Learned estimates of DFT results for materials that may not exist

According to ML-r2SCAN+rVV10, monolayer BiOCl on Cd(10-10) has an ideal work of separation (unrelaxed) of 0.27 J/m^2. According to ML-r2SCAN+rVV10, MoTe2 monolayer/ZrTe2 has an ideal work of separation (unrelaxed) of 0.27 J/m^2.